Properties predicted by machine learning for possibly hypothetical materials

When La₂Co₃AuB₄ (P4̄m2) is calculated with ML-r²SCAN, the localized surface plasmon resonance quality factor −ε_1/ε_2 at 633 nm is 0.03.